Values estimated by a neural network for known or invented materials.

ML-r2SCAN+rVV10 run on MnC6H2O4V2·2H2O [P-1] finished: me* = 12.1 m0
ML-r²SCAN run on triclinic Mg2S2Cl3 [No. 2] finished: me* = 3.7 m0
ML-r²SCAN run on trigonal ordered Li3Tl3CrTe1.5S5.5 [No. 147] finished: me* = 0.96 m0
ML-r²SCAN run on triclinic RbSbClF3 [No. 1] finished: me* = 1.48 m0
ML-r2SCAN+rVV10 run on trigonal CaSr2Te3 [No. 164] finished: me* = 0.37 m0
ML-HSE06 with spin-orbit coupling where it matters, over all directions run on orthorhombic Pd2NiCu3O6 [No. 53] finished: me* = 1.89 m0
ML-r2SCAN+rVV10 run on triclinic C2H5N4O3PZn [No. 2] finished: me* = 8.0 m0
ML-r2SCAN+rVV10 run on monoclinic Al4CdAs4Se [No. 8] finished: me* = 0.35 m0
ML-r²SCAN run on hexagonal Sr3BSb3 [No. 176] finished: me* = 0.85 m0
ML-r²SCAN run on monoclinic Tl6U2Sc4Si6O27 [No. 11] finished: me* = 28 m0
ML-r2SCAN+U run on rhombohedral Te2Se3O12 [No. 167] finished: me* = 1.48 m0
ML-r2SCAN+rVV10 run on monoclinic ZnHF6 [No. 5] finished: me* = 7.8 m0